The following values are all machine-learning estimates of the named functional's results, rather than calculations or measurements. Some random noise has been added.

For a system consisting of the first-neighbour pair formed by the Fe_Si substitutional defect and interstitial N in SiGe (F-43m), the ML-predicted HSE06 binding energy (drop in energy from two distant neutral defects to one neutral pair) is about 1.65 eV.
Our ML-predicted HSE06 estimate of the neutral-state binding energy for the first-neighbour pair formed by the Cd-on-Ge substitution and Ca occupying one Ge site in SiGe is about 1.2 eV.
For a system consisting of interstitial Al trapped by the MgV complex in Si, the ML-predicted HSE06 trapping energy (energy released when the neutral cluster binds one more neutral interstitial) is 3.2 eV.
As for interstitial Pd attached to a vacant site bordered by three Sb in substitutional positions in Ge (Fd-3m), the interstitial trapping energy (energy before capture minus energy after, neutral charge states throughout) with ML-predicted HSE06 comes out at 1.9 eV.
Result for an interstitial Cr atom bound to a complex of one vacancy and one Se on adjoining lattice sites in Si, ML-predicted HSE06 level, trapping energy (energy released when the neutral cluster binds one more neutral interstitial): 2.7 eV.
For the first-neighbour pair formed by an interstitial Ti atom and a single Co atom replacing Ge in germanium, the neutral-pair binding energy (positive when the pair is more stable than its separate neutral parts) at the ML-predicted HSE06 level of theory is 2.7 eV.
ML-predicted HSE06 total neutral-cluster binding energy for a single SbSn3V defect in Ge: 2.8 eV.
Within ML-predicted HSE06, the neutral-interstitial binding energy for an interstitial Na atom added to a single Mg4V defect in Ge (Fd-3m) comes to about 1.26 eV.
The ML-predicted HSE06 trap binding energy (last interstitial only, all species neutral, positive if trapped) for an extra Pt atom between lattice sites bound to the dopant-decorated vacancy Ga3V in Ge (Fd-3m) is 4.1 eV.
For the association energy (energy released on pairing, with all species neutral) for Zn occupying one Si site paired with the Ag_i defect at nearest-neighbour distance in silicon, the ML-predicted HSE06 value is 2.0 eV.
Turning to SiGe (F-43m) with a single S atom replacing Ge sitting right next to substitutional W on the Si site, the ML-predicted HSE06 pair dissociation energy (energy needed to split the neutral pair into isolated neutral defects) amounts to 2.1 eV.
Density functional theory with ML-predicted HSE06 puts the neutral-pair binding energy (positive when the pair is more stable than its separate neutral parts) for a pair of adjacent defects in SiGe, ordered as zinc blende (the real alloy is random) comprising one Sn atom in place of a host Si atom and one Zr atom in an interstitial position at about 0.3 eV.
